# Learned estimates of DFT results for materials that may not exist

P4/nmm AgLaOS(001) on a Pa-3 RuS<sub>2</sub>(100) substrate / ML-r2SCAN+rVV10 with HSE06 band edges / VBO (AgLaOS − RuS<sub>2</sub>): 0.71 eV
Nd2Pt6Si (C2/m) / ML-r2SCAN / bulk modulus K: 169 GPa
a-Ga<sub>15</sub>Te<sub>85</sub> / ML-r2SCAN+D3 (remark: a learned potential made the glass) / predicted E<sub>g</sub> excluding tail states: 0.88 eV
NiSi<sub>3</sub>/a-ZrO<sub>2</sub> gate stack, interfacial oxygen 7 nm⁻² / ML-r2SCAN (remark: a learned potential made the glass; this method failed a lab check) / effective work function: 3.90 eV